Output of a DFT surrogate for known or invented materials.

Calculations on Ca₂Rh₃In (space group R3̄m) with ML-r2SCAN meta-GGA yield an estimated electronic band gap of 0.00 eV.

With ML-r2SCAN meta-GGA, we obtain for Nb₆Cd₃Si₇As₁₄ (space group Im3̄) an estimated electronic band gap of 0.00 eV.

Calculations on gadolinium sesquisulfide (space group Pnma) with ML-r2SCAN meta-GGA yield an estimated electronic band gap of 0.97 eV.

With ML-r2SCAN meta-GGA, we obtain for NaRu₆O₁₂ (space group C2/m) an estimated electronic band gap of 0.00 eV.